Surrogate-model predictions

[ML-HSE06] monoclinic HfO₂, Hᵢ-Br_{O} (remark: shallow levels aren't counted): transition level ε(0/2+) measured from the VBM = 3.78 eV